| crystal | space group | method | remark | ω_max(Γ) [1/cm] |
|---|---|---|---|---|
| Y2Be2GeO7 | P-421m | ML-r2SCAN meta-GGA | without LO-TO splitting | 968 |
| FeAsO4 | P2/c | ML-r2SCAN+U | without LO-TO splitting | 788 |
| RuMnMo2O8 | Cmmm | ML-r2SCAN+U | without LO-TO splitting | 773 |
| PtGa2CaO6 | R3 | ML-r2SCAN meta-GGA | without LO-TO splitting | 684 |
| AlInZnO4 | P2_1/c | ML-r2SCAN meta-GGA | without LO-TO splitting | 749 |
| Sn2VTe3Se12 | P-1 | ML-r2SCAN+U | without LO-TO splitting | 267 |
| GaLiSiGeO6 | P2/c | ML-r2SCAN meta-GGA | without LO-TO splitting | 1032 |
| TlClO3 | R3m | ML-r2SCAN meta-GGA | without LO-TO splitting | 944 |
| Ba2TeBiSb | Cmc21 | ML-r2SCAN+rVV10 | without LO-TO splitting | 147 |
| Ru3Zr2O10 | Aea2 | ML-r2SCANh | without LO-TO splitting | 780 |
| TaLi3O4 | Pnma | ML-r2SCAN meta-GGA | without LO-TO splitting | 882 |
| Hf2In2O7 | Fd-3m | ML-r2SCANh | without LO-TO splitting | 816 |
| RbTlS | C2 | ML-r2SCAN meta-GGA | without LO-TO splitting | 233 |
| Al6Be2O11 | P-1 | ML-r2SCAN+U | without LO-TO splitting | 936 |
| MgN2O4 | Fddd | ML-r2SCAN+U | without LO-TO splitting | 1489 |
| Fe4Cu3YO12 | Im-3 | ML-r2SCAN+U | without LO-TO splitting | 615 |